Estimated by a model fitted to DFT

compound	space group	system	functional	remark	result
monoclinic ZrO2	P21/c	C on Zr's site next to interstitial F	ML-estimated hybrid DFT (HSE06)	shallow levels aren't counted	trap depth Ec − Et (−1/0) 3.83 eV
ordered Hf0.5Zr0.5O2	Pc	(Ta_Zr–Al_Hf) defect complex, modeled as an ordered alloy	ML-hybrid DFT (HSE06)	shallow levels aren't counted	trap depth Ec − Et (−2/−1) 0.34 eV
beta-Si3N4	-	(Zr_Si–P_Si) defect complex	ML-estimated hybrid DFT (HSE06)	shallow levels aren't counted	trap depth Ec − Et (−3/−2) 0.78 eV
alpha-Al2O3	R-3c	(Sn_Al–Ca_Al) defect complex	surrogate hybrid DFT (HSE06)	shallow levels aren't counted	trap depth Ec − Et (−2/0) 1.9 eV
diamond cubic Si	-	(Sb_Si–Ca_Si) defect complex	surrogate hybrid DFT (HSE06)	shallow levels aren't counted	trap depth Ec − Et (−1/0) 0.6 eV
4H-SiC	-	(C_i–Ag_Si) defect complex	estimated hybrid DFT (HSE06)	shallow levels aren't counted	trap depth Ec − Et (−3/−2) 0.04 eV
low quartz (SiO2)	-	(Cu_i–Br_O) defect complex	surrogate hybrid DFT (HSE06)	shallow levels aren't counted	trap depth Ec − Et (+2/+3) 7.04 eV
rhombohedral AlLaO3	-	(Fe_La–Fe_Al) defect complex	surrogate hybrid DFT (HSE06)	shallow levels aren't counted	trap depth Ec − Et (−1/0) 2.65 eV
wurtzite ZnO	-	(Be_Zn–Ag_Zn) defect complex	ML-hybrid DFT (HSE06)	shallow levels aren't counted	trap depth Ec − Et (−1/0) 1.27 eV
ZnGaInO4	P2/m	(O_i–Si_Ga) defect complex, modeled as an ordered alloy	ML-hybrid DFT (HSE06)	shallow levels aren't counted	trap depth Ec − Et (−1/+1) 0.58 eV
2H-AlN	-	(Ta_Al–Be_Al) defect complex	ML-hybrid DFT (HSE06)	shallow levels aren't counted	trap depth Ec − Et (−1/0) 0.69 eV